{"formula": "Ca4Sb2O9", "sg": "No. 165", "xc": "ML-r²SCAN", "ε_s": 10.4}
{"formula": "ordered Mg0.5Zn0.5In2SnN4", "sg": "No. 7", "xc": "ML-r2SCANh", "ε_s": 11.3}
{"formula": "H5C6NO2", "sg": "No. 186", "xc": "ML-r²SCAN", "ε_s": 3.76}
{"formula": "GeSe", "sg": "Cmc21", "xc": "ML-r2SCAN+rVV10", "ε_s": 18.6}